amorphous Ag80Al13La7 oxide
functional: ML-r2SCAN+rVV10
remark: a learned potential made the glass
modulus of elasticity: 66 GPa

amorphous 78SiO2-11.6B2O3-10.4Lu2O3 (mol%)
functional: ML-r2SCAN+rVV10
remark: a learned potential made the glass
modulus of elasticity: 61 GPa

a-Ga6As54S40
functional: ML-r2SCAN+rVV10
remark: a learned potential made the glass
modulus of elasticity: 22.4 GPa

a-Al0.8Zn0.2O0.917N0.322
functional: ML-r2SCAN+rVV10
remark: a learned potential made the glass
modulus of elasticity: 159 GPa